Wherever a method is named below, the value is a machine-learned estimate of what it would give, not a calculation or measurement. Some random noise has been added.

ML-HSE06 | the (F_Si–Sn_Ge) defect complex in zinc-blende SiGe (atomically ordered alloy) | pairing energy (positive if bound) for neutral defects | 1.0 eV
The ML-HSE06 result for the pair binding energy (positive means attraction) for neutral defects of H on S's site next to interstitial Nb in 2H-MoS2 (P63/mmc) is 2.1 eV.
ML-r2SCAN predicts the work of separation after relaxation for the Pt (001)/α-cristobalite-type SiO₂ (101) interface after the addition of an amount of Cl equivalent to 0.58 ML (remark: not checked against measurements) to be 0.1 J m⁻².
Note that the ML-HSE06 association energy for neutral defects (> 0 is attractive) for the Wᵢ-Se_Ge associate in zinc-blende SiGe (F4̄3m, cubic, ordered alloy) is 1.0 eV.
The interfacial work of separation (both surfaces relaxed, impurity retained by the one that binds it more strongly) obtained with ML-r2SCAN for a layer of Fe (110) on a substrate of HfC (001) with 4.0 H atoms per square nanometre sandwiched between them (remark: not checked against measurements) is 3.12 J m⁻².
In the case of In (101)/BaF₂ (111) with F at an areal density of 9.1 nm^-2 between film and substrate (remark: not checked against measurements), the relaxed separation work (lower of the values for leaving the impurity on the film or on the substrate) from ML-r2SCAN is about 0.6 J m⁻².
The ML-HSE06 number for the complex binding energy for neutral pair from neutral constituents (isolated defects minus complex) of the Mn-Se pair (Mn<sub>i</sub>–Se<sub>As</sub>) in zinc-blende BAs is 0.7 eV.
Q: What is the ML-r2SCAN+rVV10 work of separation (relaxed separated slabs minus the joined interface, per unit area, with the impurity on its preferred side) for Rh (111)/PtCoO₂ (01-12) with 2.9 atoms of F per square nanometre between film and substrate (remark: this method has passed no lab check, and failed one on pairs that react)? A: 2.39 J m⁻².
The value we adopt for the ML-r2SCAN relaxed work of separation of SrF₂ (111) coated with Pt (001), with 8.7 atoms/nm² of F at the boundary (remark: not checked against measurements) is about 0.2 J m⁻².
The short answer is that the ML-HSE06 binding energy (positive if they attract) (between neutral defects) for the complex formed by a molybdenum interstitial and substitutional molybdenum on the gallium site in 3C-GaP is about 1.81 eV.
This section concerns the Cᵢ-Zrᵢ associate in zinc-blende SiGe (an ordered alloy), whose association energy for neutral pair from neutral constituents (positive = bound) in ML-HSE06 is 1.82 eV.
We report the ML-HSE06 pair binding energy (neutral defects, positive means attraction) for the (Si(O)–Co(i)) defect complex in C-type Sc2O3 as 4.2 eV.
Note that the ML-r2SCAN segregation energy for substitutional B at the interface of Si (100) with an overlayer of NbCrN (relaxed from COD 1528599) (remark: an idealized interface) is -0.92 eV.
ML-HSE06 predicts the binding energy of the complex (neutral defects, isolated defects minus complex) for a complex of nitrogen on the oxygen site and an interstitial iron atom (N(O)–Fe(i)) in rutile titanium dioxide to be 2.9 eV.
